crystal, symmetry, method, predicted energy band gap [eV]
AsTeI, "P3m1, #156", ML-r2SCAN+rVV10, 1.2
AuLuP2F12, P21/c, ML-r2SCAN+rVV10, 3.5